Estimates from a network trained on simulations (not first-principles results).

Compound, Symmetry, Method, Plasma frequency ω_p [eV]
SrRh2Y2, P21/m, ML-r²SCAN, 2.48